Surrogate-model predictions

surrogate r²SCAN+rVV10 predicts that Fm-3m Rh(100) on Pmmn Ag3Sn(001) has a work of interfacial separation of 3.23 J/m^2. surrogate r²SCAN+rVV10 gives P63/mmc TaS2(0001) on Fm-3m Pd(100) a work of interfacial separation of 2.02 J/m^2. surrogate r²SCAN+rVV10 predicts that Pt2Te3(0001) deposited on Pr2O2Se(0001) (remark: this method failed a lab check: work of separation) has a work of interfacial separation of 0.63 J/m^2. surrogate r²SCAN+rVV10 gives NbSe2(0001) deposited on ZnV2O6(10-1) (remark: this method failed a lab check: work of separation) a work of interfacial separation of 0.3 J/m^2. surrogate r²SCAN+rVV10 predicts that hexagonal C(0001) deposited on Ta3AlC2(0001) has a work of interfacial separation of 0.87 J/m^2. surrogate r²SCAN+rVV10 predicts that P63/mmc V2GaC(0001) on Pbam Ca2SnO4(010) (remark: this method failed a lab check: work of separation) has a work of interfacial separation of 4.16 J/m^2. surrogate r²SCAN+rVV10 predicts that NdHg(110) deposited on TaMoN(001) has a work of interfacial separation of 1.69 J/m^2. surrogate r²SCAN+rVV10 gives Ta5Ge3(101) deposited on Ba3SiO5(110) (remark: this method failed a lab check: work of separation) a work of interfacial separation of 2.34 J/m^2. surrogate r²SCAN+rVV10 predicts that Ccce AuSn4(001) on Fm-3m Al(100) has a work of interfacial separation of 1.16 J/m^2. surrogate r²SCAN+rVV10 gives Sc(0001) deposited on TiAl-terminated Ti3AlN(001) (remark: this method has passed no lab check, and failed one on pairs that react) a work of separation (WoS) of 3.03 J/m^2. surrogate r²SCAN+rVV10 gives Al(111) deposited on SrMg2As2(0001) (remark: this method failed a lab check: work of separation) a work of interfacial separation of 0.82 J/m^2. surrogate r²SCAN+rVV10 gives ZnSnSb2(110) deposited on SrS(100) a work of interfacial separation of 0.41 J/m^2. surrogate r²SCAN+rVV10 predicts that ZnSe(110) deposited on Si3Ge(112) [diamond structure (110)] has a work of interfacial separation of 1.87 J/m^2. surrogate r²SCAN+rVV10 predicts that TaSi2(0001) deposited on TeO3(0001) (remark: this method failed a lab check: work of separation) has a work of interfacial separation of 5.24 J/m^2. surrogate r²SCAN+rVV10 gives Fm-3m LuS(100) on Pmn21 AgCu2PS4(010) (remark: this method failed a lab check: work of separation) a work of interfacial separation of 1.19 J/m^2. surrogate r²SCAN+rVV10 predicts that MoB(001) deposited on Te2SO7(010) (remark: this method failed a lab check: work of separation) has a work of interfacial separation of 0.67 J/m^2. surrogate r²SCAN+rVV10 predicts that TmAu(111) deposited on Ca3AsN(110) (remark: this method failed a lab check: work of separation) has a work of interfacial separation of 1.69 J/m^2. surrogate r²SCAN+rVV10 gives Sc5Si3(0001) deposited on As(0001) a work of interfacial separation of 2.17 J/m^2. surrogate r²SCAN+rVV10 gives AlSb(110) deposited on BaSe(100) a work of interfacial separation of 0.35 J/m^2. surrogate r²SCAN+rVV10 predicts that Y3Ge5(001) deposited on Mo2N(100) has a work of interfacial separation of 3.1 J/m^2. surrogate r²SCAN+rVV10 gives AuSn(0001) deposited on SrO(100) (remark: this method failed a lab check: work of separation) a work of interfacial separation of 0.92 J/m^2. surrogate r²SCAN+rVV10 predicts that CoSn2(100) deposited on NaScO2(10-14) (remark: this method failed a lab check: work of separation) has a work of interfacial separation of 0.55 J/m^2. surrogate r²SCAN+rVV10 gives P4/mmm CuAu(110) on P6/mmm VB2(10-12) a work of interfacial separation of 3.32 J/m^2. surrogate r²SCAN+rVV10 predicts that Pm-3m Ti3AlN(110) on Pm-3m LaZn(110) has a work of interfacial separation of 2.71 J/m^2. surrogate r²SCAN+rVV10 gives ScSi(010) deposited on CaBr2(110) (remark: this method failed a lab check: work of separation) a work of interfacial separation of 0.45 J/m^2. surrogate r²SCAN+rVV10 gives P21/m TaSe3(001) on P4mm BaTiO3(110) (remark: this method failed a lab check: work of separation) a work of interfacial separation of 0.63 J/m^2. surrogate r²SCAN+rVV10 gives Pbam Ru5Si3(110) on Fm-3m SrF2(110) (remark: this method failed a lab check: work of separation) a work of interfacial separation of 0.95 J/m^2. surrogate r²SCAN+rVV10 predicts that AlN(11-20) deposited on PrN(100) has a work of interfacial separation of 2.48 J/m^2. surrogate r²SCAN+rVV10 gives SrPd5(0001) deposited on Ba2PCl(0001) (remark: this method failed a lab check: work of separation) a work of interfacial separation of 0.81 J/m^2. surrogate r²SCAN+rVV10 predicts that PtSb(10-10) deposited on K3Bi(10-10) (remark: this method failed a lab check: work of separation) has a work of interfacial separation of 0.75 J/m^2. surrogate r²SCAN+rVV10 predicts that NaH(100) deposited on RuAl2(001) has a work of interfacial separation of 1.03 J/m^2. surrogate r²SCAN+rVV10 predicts that V3B4(110) deposited on La2O2Te(103) (remark: this method failed a lab check: work of separation) has a work of interfacial separation of 1.36 J/m^2.